tetragonal GaIn₂Zn (P4/mmm) was studied in ML-r2SCAN+rVV10, from the Fermi surface, where its mean plasma frequency equals 9.9 eV.

Within ML-r2SCAN, ZrNi/a-Al₂O₃ (remark: a learned potential made the glass) is found to have a unrelaxed work of separation of 3.0 J/m².

Within ML-r2SCAN+rVV10, the (010) orthorhombic Na₂P₂Si surface (Ibam) is found to have an ionization energy of 3.5 eV.

orthorhombic Mg₃O₇Sn₂ (Cmcm) was studied in ML-r2SCAN, where its mean electron mass equals 0.3 m_e.

Within ML-HSE06, orthorhombic Cr₂Ni₇Ta (Cmcm) is found to have an estimated band gap of 0.0 eV.

Within ML-r2SCAN+D3, a-Ga₀.₁₃Ge₀.₂Te₀.₆₇ (remark: a learned potential made the glass) is found to have a formation energy of 0.0 eV/atom.

Within ML-r2SCAN+rVV10 with HSE06 band edges, the Au(110)/single-layer PbI₂ contact (remark: this method failed a lab check) is found to have an electron barrier of 0.1 eV.

Within ML-r2SCAN, V in Al at 800 K is found to have a free energy of segregation to grain boundaries of -0.2 eV.

Within ML-r2SCAN, monoclinic Al₄As₄O₁₆Pt₃Sn (Cc) is found to have a shear modulus of 47 GPa.

Within ML-r2SCAN, a single magnesium impurity atom in fcc silver is found to have a heat of solution from its element of -0.6 eV.

amorphous Sn₀.₆₄C₀.₃₆ alloy (1.783 g/cc) was studied in ML-r2SCAN+rVV10 (remark: a learned potential made the glass), where its formation energy equals 0.3 eV/atom.

The (001) surface of NiNd2Hf3O10 (Cm) was studied in ML-r2SCAN, where its surface energy equals 1.3 J/m2.

tetragonal PtTaV₂ (P4₂/mmc) was studied in ML-r2SCAN, where its estimated band gap equals 0.0 eV.

Silver on the cadmium site in orthorhombic Ag₂CdRuS₄ (Pmn2₁) was studied in ML-HSE06 (remark: further charges may be stable), where its transition level above valence band (0/-1) equals 0.2 eV.

tetragonal AlCuNi₂ (I4/mmm) was studied in ML-r2SCAN, where its phonon-limited resistivity at 300 K equals 3.9 μΩ cm.

Mg2PdF6 (C2/c) was studied in ML-r2SCAN, where its bulk modulus equals 81 GPa.

In0.5625Al0.25Ga0.1875As/Al0.375Ga0.625Sb on GaAs0.0625Sb0.9375(001) was studied in ML-HSE06 + spin-orbit coupling (remark: this method failed a lab check), where its hole barrier from the first layer into the second equals -0.5 eV.

monoclinic Cl₂F₄HfNa₂ (C2/m) was studied in ML-r2SCAN+rVV10, where its mean electron mass equals 3 m_e.

the ZrC(100)/single-layer InSe contact was studied in ML-r2SCAN+rVV10 with HSE06 band edges (remark: this method failed a lab check), where its electron barrier equals 0.1 eV.

Within ML-r2SCAN, Ge2Fe3O10 (P21/c) is found to have a bulk modulus of 198 GPa.

Within ML-r2SCAN+rVV10, orthorhombic Ag₃CsTb₂Te₅ (Cmcm) (remark: 4f levels left out) is found to have an estimated band gap of 1.2 eV.

tetragonal PtS(101) on a tetragonal CuInSe₂(110) substrate, fit 2 was studied in ML-r2SCAN+rVV10 with HSE06 band edges, where its valence offset (film less substrate) equals -0.1 eV.

Within ML-BEEF-vdW, hexagonal Ca₂HgPd₉ (P6̄m2) is found to have an energy of formation of -0.4 eV/atom.

Within ML-r2SCAN, the (101) orthorhombic Cs₂Ni₃Se₄ surface (Fmmm) (from the bulk band edges) is found to have an ionization energy of 3.9 eV.